ML-HSE06 with spin–orbit coupling predicts that In0.5Ga0.5As0.9375Sb0.0625/In0.625Al0.375As on InP(001) (remark: this method failed a lab check) has a valence band step from the second layer to the first layer of 0.25 eV. ML-HSE06 with spin–orbit coupling predicts that the Al0.625Ga0.375P0.3125Sb0.6875/Ga0.75In0.25As heterojunction on a (001) InP substrate (remark: this method failed a lab check) has a valence band step from the second layer to the first layer of 0.14 eV. ML-HSE06 with spin–orbit coupling predicts that Zn0.5Cd0.5S/Si0.125Ge0.75Sn0.125 on Ge(110) (remark: this method failed a lab check) has a valence band step from the second layer to the first layer of -2.20 eV. ML-HSE06 with spin–orbit coupling predicts that In0.375Ga0.625P/In0.625Al0.375P on GaAs(001) (remark: this method failed a lab check) has a valence band step from the second layer to the first layer of 0.17 eV. ML-HSE06 with spin–orbit coupling predicts that the In0.0625Al0.25Ga0.6875N/GaN heterojunction on a (0001) AlN substrate (remark: this method failed a lab check) has a valence band step from the second layer to the first layer of -0.10 eV. ML-HSE06 with spin–orbit coupling gives the Ga0.25In0.75As/GaSb0.375As0.625 heterojunction on a (110) InP substrate (remark: this method failed a lab check) a valence band step from the second layer to the first layer of -0.26 eV. ML-HSE06 with spin–orbit coupling gives the Al0.3125In0.6875As/Ga0.375In0.625As heterojunction on a (001) InAs0.4375P0.5625 substrate (remark: this method failed a lab check) a valence band step from the second layer to the first layer of -0.18 eV. ML-HSE06 with spin–orbit coupling gives Cd0.0625Mg0.9375S/Si0.84375Ge0.15625 on GaAs(110) (remark: this method failed a lab check) a valence band step from the second layer to the first layer of -2.27 eV. ML-HSE06 with spin–orbit coupling predicts that the Al0.3125In0.6875As/CdSe heterojunction on a (110) InP substrate (remark: this method failed a lab check) has a valence band step from the second layer to the first layer of 0.64 eV. ML-HSE06 with spin–orbit coupling gives the GaSb0.8125As0.1875/In0.1875Ga0.8125As0.5625Sb0.4375 heterojunction on a (001) GaSb substrate (remark: this method failed a lab check) a valence band step from the second layer to the first layer of 0.11 eV. ML-HSE06 with spin–orbit coupling predicts that In0.25Al0.75As0.625Sb0.375/In0.4375Ga0.5625As0.75P0.25 on InAs0.5P0.5(001) (remark: this method failed a lab check) has a valence band step from the second layer to the first layer of -0.05 eV. ML-HSE06 with spin–orbit coupling gives the InP0.3125As0.6875/Ga0.9375In0.0625As heterojunction on a (001) GaAs substrate (remark: this method failed a lab check) a valence band step from the second layer to the first layer of 0.16 eV. ML-HSE06 with spin–orbit coupling predicts that the MgSe/In0.5625Ga0.4375As0.875P0.125 heterojunction on a (001) InP substrate (remark: this method failed a lab check) has a valence band step from the second layer to the first layer of -1.77 eV. ML-HSE06 with spin–orbit coupling gives the In0.25Ga0.75As0.625P0.375/Al0.375Ga0.625As0.1875Sb0.8125 heterojunction on a (001) In0.6875Al0.3125P substrate (remark: this method failed a lab check) a valence band step from the second layer to the first layer of -0.79 eV. ML-HSE06 with spin–orbit coupling predicts that the Ga0.8125Al0.1875N/Ga0.875In0.125N heterojunction on a (0001) ZnO substrate (remark: this method failed a lab check) has a valence band step from the second layer to the first layer of -0.19 eV. ML-HSE06 with spin–orbit coupling gives the AlP0.75As0.25/AlP heterojunction on a (001) GaAs substrate (remark: this method failed a lab check) a valence band step from the second layer to the first layer of 0.11 eV. ML-HSE06 with spin–orbit coupling gives In0.9375Al0.0625As0.9375Sb0.0625/Al0.6875Ga0.3125Sb on In0.5625Al0.4375Sb(001) (remark: this method failed a lab check) a valence band step from the second layer to the first layer of -0.12 eV. ML-HSE06 with spin–orbit coupling predicts that the In0.4375Al0.375Ga0.1875As/GaSb heterojunction on a (001) Al0.5625Ga0.4375Sb substrate (remark: this method failed a lab check) has a valence band step from the second layer to the first layer of -0.56 eV. ML-HSE06 with spin–orbit coupling predicts that the Al0.125In0.875P/MgSe heterojunction on a (001) InAs substrate (remark: this method failed a lab check) has a valence band step from the second layer to the first layer of 1.33 eV. ML-HSE06 with spin–orbit coupling gives In0.5Ga0.5As/Al0.3125Ga0.6875As0.875P0.125 on InP(001) (remark: this method failed a lab check) a valence band step from the second layer to the first layer of 0.02 eV. ML-HSE06 with spin–orbit coupling predicts that Al0.8125Ga0.1875As/Zn0.3125Mg0.6875S on InP(001) (remark: this method failed a lab check) has a valence band step from the second layer to the first layer of 1.75 eV. ML-HSE06 with spin–orbit coupling predicts that the CdTe/CdTe0.6875Se0.3125 heterojunction on a (001) CdTe substrate (remark: this method failed a lab check) has a valence band step from the second layer to the first layer of 0.07 eV. ML-HSE06 with spin–orbit coupling predicts that In0.125Al0.1875Ga0.6875N/In0.125Al0.875N on Mg0.3125Zn0.6875O(0001) (remark: this method failed a lab check) has a valence band step from the second layer to the first layer of 0.37 eV. ML-HSE06 with spin–orbit coupling predicts that the Ga0.25In0.75P/AlP heterojunction on a (001) Cd0.625Mg0.375S substrate (remark: this method failed a lab check) has a valence band step from the second layer to the first layer of 0.31 eV.